# Learned estimates of DFT results for materials that may not exist (not first-principles results)

According to ML-r²SCAN, a-Si15.3Mg10.7La8.4Ti3.8O61.7 (remark: a learned potential made the glass) has an estimated gap with tail states of 3.52 eV.
According to ML-HSE06, amorphous Si28Ge14Se58 (remark: a learned potential made the glass) has an estimated gap without tail states of 2.48 eV.